Machine-learning estimates for real and hypothetical materials (not simulated directly):

We ran ML-r²SCAN on Cs2AlH5 (P4/mmm) and found that its bulk modulus is 18 GPa.
We ran ML-r²SCAN+rVV10 on BaSr2Br6 (P-31m) and found that its bulk modulus is 21 GPa.
When ZrGeSiO6 (Pmmm) is calculated with ML-r²SCAN, the bulk modulus is 262 GPa.
When AuGe3S2 (I4/mmm) is calculated with ML-r²SCAN, the bulk modulus is 76 GPa.
When BaGa4B6Sb2As8 (P-1) is calculated with ML-r²SCAN+rVV10, the bulk modulus is 76 GPa.
We ran ML-PBEsol on Ac17Zr20N40 (R3m) and found that its bulk modulus is 164 GPa.
We ran ML-r²SCAN+U on Rb3Cd2NiF9 (Ama2) and found that its bulk modulus is 63 GPa.
When Zr21Nb5Mo14Pd16N24 (Fm-3m) is calculated with ML-r²SCAN, the bulk modulus is 247 GPa.